Estimated by a model fitted to DFT

[ML-estimated HSE06] sphalerite ZnSe, As_Se-K_i pair (remark: shallow levels aren't counted): +1/0 thermodynamic level (from VBM) = 0.13 eV
[surrogate HSE06] wurtzite AlN, Ga at an Al site next to K at an Al site (remark: shallow levels aren't counted): ε(+1/0) − E_V = 0.69 eV
[ML-predicted HSE06] wurtzite ZnO (P63mc), Cl interstitial and interstitial Zn side by side (remark: shallow levels aren't counted): ε(+3/+1) referenced to the valence band edge = 2.2 eV
[ML-HSE06] rhombohedral LaAlO3, one Zn atom in place of a host La atom paired with Zn at a site normally held by La at nearest-neighbour distance (remark: shallow levels aren't counted): transition level above valence band (-2/-4) = 5.12 eV
[ML-HSE06] α-Al2O3, nearest-neighbor pair of Si replacing an Al atom and a Si_Al substitution (remark: shallow levels aren't counted): ε(0/-2) referenced to the valence band edge = 6.9 eV
[ML-HSE06] sinoite (Si2N2O), vacant O site beside Cu at a Si site (remark: shallow levels aren't counted): ε(+1/0) referenced to the valence band edge = 1.33 eV
[ML-predicted HSE06] 4H-SiC, As on C's site next to C on Si's site (remark: shallow levels aren't counted): transition level for 0/-1 relative to the VBM = 3.04 eV
[ML-estimated HSE06] zinc-blende GaAs (F-43m), first-neighbour pair formed by a single As vacancy and the As_Ga substitutional defect (remark: shallow levels aren't counted): E(+2/+1) − E_VBM = 0.16 eV
[ML-estimated HSE06] zinc-blende CdTe, N substituting for Te with a single C atom replacing Te as its nearest neighbour (remark: shallow levels aren't counted): -1/-3 level relative to the VBM = 0.76 eV
[surrogate HSE06] bixbyite In2O3, B replacing an In atom next to a Be atom occupying an In site (remark: shallow levels aren't counted): +2/+1 level, VBM-referenced = 0.58 eV
[ML-predicted HSE06] α-quartz SiO2, N on the O sublattice with Zn at a site normally held by Si as its nearest neighbour (remark: shallow levels aren't counted): transition level above valence band (+1/0) = 1.9 eV
[ML-estimated HSE06] monoclinic HfO2, single N atom replacing O adjacent to a single Be atom replacing Hf (remark: shallow levels aren't counted): +1/0 ionization level above the VBM = 2.57 eV
[ML-predicted HSE06] zinc-blende ZnS, Ag on Zn's site next to Mn on Zn's site (remark: shallow levels aren't counted): E(-1/-2) − E_VBM = 3.19 eV
[ML-HSE06] diamond (C), Ge on C's site next to interstitial Be (remark: shallow levels aren't counted): +1/0 ionization level above the VBM = 3.26 eV
[surrogate HSE06] β-Ga2O3 (C2/m), nearest-neighbor pair of a vacant O site and a P_Ga substitution (remark: shallow levels aren't counted): +4/+2 level, VBM-referenced = 2.3 eV
[ML-HSE06] α-quartz GeO2 (P3121), F_O-Zr_Ge pair (remark: shallow levels aren't counted): transition level for +1/-1 relative to the VBM = 4.28 eV
[ML-estimated HSE06] β-Si3N4, Li_i defect and one C atom in place of a host N atom side by side (remark: shallow levels aren't counted): transition level above valence band (0/-2) = 5.36 eV
[estimated HSE06] zinc-blende InP (F-43m), Ga on P's site next to P on In's site (remark: shallow levels aren't counted): transition level for +1/0 relative to the VBM = 0.53 eV
[estimated HSE06] hexagonal La2O3 (P-3m1), C on O's site next to N on O's site (remark: shallow levels aren't counted): +3/+1 level relative to the VBM = 3.15 eV
[surrogate HSE06 hybrid DFT] diamond-cubic Ge (Fd-3m), Nb on Ge's site next to vanadium (V, which isn't a vacancy) on Ge's site (remark: shallow levels aren't counted): transition level above valence band (+2/0) = 0.05 eV
[ML-HSE06] Si-I, S_Si-Co_i pair (remark: shallow levels aren't counted): ε(+1/0) above the valence band maximum = 1.01 eV
[ML-predicted HSE06] SiGe, ordered as zinc blende (the real alloy is random), Ga on Si's site next to In on Si's site (remark: shallow levels aren't counted): transition level above valence band (-1/-2) = 0.23 eV
[surrogate HSE06] hafnon, HfSiO4, Cu_Si-V_O pair (remark: shallow levels aren't counted): transition level above valence band (-1/-2) = 4.87 eV
[estimated HSE06] wurtzite GaN (P63mc), K occupying one Ga site with one W atom in place of a host Ga atom as its nearest neighbour (remark: shallow levels aren't counted): +2/+1 level, VBM-referenced = 0.59 eV